None of the values below was calculated or measured; each is a machine-learned estimate of what the named method would yield. Some random noise has been added.

The relaxed work of separation (cost per unit area of detaching the film, with the impurity on the more favourable face) that ML-predicted r²SCAN+rVV10 assigns to an overlayer of Ta(110) on Ta$_{2}$O$_{5}$(100) (B-type pentoxide structure) with 3.7 O atoms per square nanometre at the buried interface (remark: this method failed a lab check: a work of adhesion's change between two substrates) is 2.0 J/m2.
Using ML-predicted r²SCAN, we find that the dopant segregation energy (best interface site relative to the semiconductor interior, negative if the interface is preferred) for F at an interstitial site at the junction of amorphous Ta$_{0.9}$Nb$_{0.1}$O$_{2.5}$ and Si(100) (remark: an idealized interface; a learned potential made the glass) is -2.0 eV.
In the ML-predicted HSE06 description of a Re–Hf defect pair (Re_W–Hf_i) in 2H-WS2, the association energy (neutral pair from neutral constituents, > 0 is attractive) is 1.3 eV.
If you need the separation energy per unit area (after relaxation, impurity kept on the side that minimizes the energy) for Ru(0001) in contact with O-terminated PdCoO$_{2}$(0001) (delafossite structure) across an interface containing 6.3 atoms/nm² of Al (remark: not checked against measurements), ML-predicted r²SCAN gives 2.4 J/m2.
If ML-predicted HSE06 is used for W_Ge-Zr_Ge in diamond-cubic germanium (No. 227), the resulting E_b (neutral defects, positive = bound) is 1.56 eV.
Entry for a single Mn interstitial at the junction of NbNi$_{3}$ (relaxed from COD 1522733) and Si(100) (remark: an idealized interface): ML-predicted r²SCAN segregation energy (final minus initial energy as the dopant leaves the semiconductor interior for the best interface site) = -1.6 eV.
With ML-predicted HSE06, the complex binding energy (> 0 is attractive) for neutral defects for the Cd_Si–Ta_Si pair in elemental silicon is 1.1 eV.
Within the ML-predicted HSE06 approximation, the complex binding energy (energy cost of separating the pair) for neutral pair from neutral constituents for Bi on As's site next to Sc on Ga's site in zinc-blende GaAs (F-43m) takes the value about 0.0 eV.
For an interface holding B at 0.33 monolayer coverage between Rh(111) and TiO$_{2}$(110) (rutile structure) (remark: this method failed a lab check: a work of adhesion's change between two substrates), the impurity-modified work of separation at the ML-predicted r²SCAN+rVV10 level of theory is 2.37 J/m2.
The binding energy (isolated defects minus complex) for neutral defects for a complex of an interstitial Ru atom and a C substitutional on S (Ru_i–C_S) in 2H-tungsten disulfide (P63/mmc), according to ML-predicted HSE06, is 2.4 eV.
What does ML-predicted r²SCAN give for the relaxed separation energy per unit area of Mo-terminated Mo$_{3}$Si(001) (A15 structure) covered first with 10.5 Cl atoms per square nanometre and then with CoAl(110) (remark: not checked against measurements)? 0.7 J/m2.
This section concerns Te occupying one Si site at the interface between amorphous SrO and SiGe(100) (remark: an idealized interface; a learned potential made the glass), whose segregation energy (dopant energy at the best interface site minus that inside the semiconductor) in ML-predicted r²SCAN is about -0.8 eV.
Next is the molybdenum interstitial adjacent to the niobium interstitial (Mo(i)–Nb(i)) in Cu2O (Pn-3m), where ML-predicted HSE06 puts the binding energy (positive if they attract) (between neutral defects) at 1.76 eV.
Modelling the W_i–Pd_Hf complex in monoclinic hafnium oxide (P21/c) with ML-predicted HSE06, one finds that the binding energy E_b for neutral pair from neutral constituents (energy cost of separating the pair) is about 6.9 eV.
The ML-predicted r²SCAN result for the relaxed separation energy per unit area of Pb(001)/Ta-terminated TaB$_{2}$(0001) (aluminium diboride structure) with B at a dose of 1.4e15 cm^-2 between film and substrate (remark: not checked against measurements) is 1.6 J/m2.
For a system consisting of the Al-on-Si substitution at the interface between ZrAg (relaxed from COD 1509569) and Si(100) (remark: an idealized interface), the ML-predicted r²SCAN segregation energy (best interface site versus semiconductor bulk, negative values favour pile-up) is -2.2 eV.
For the separation energy per unit area (after relaxation, impurity kept on the side that minimizes the energy) of the Au(001)/IrO$_{2}$(110) (rutile structure) boundary decorated with B at a coverage of 0.89 ML (remark: this method has passed no lab check, and failed one on pairs that react), ML-predicted r²SCAN+rVV10 yields 2.3 J/m2.
